| formula | symmetry | theory | VLT (10 nm film) [%] |
|---|---|---|---|
| Zr6AgBi | Pm-3 | ML-r²SCAN | 23.8 |
| Ba6Hf10Zr5Zn9 | P4/mmm, no. 123 | ML-r²SCAN | 27.1 |